{"formula": "Pb(111)/ZnO(101̄0)", "xc": "ML-r²SCAN+rVV10", "remark": "this method failed a lab check", "work of adhesion (capped at twice the metal surface energy) [J m-2]": 0.82}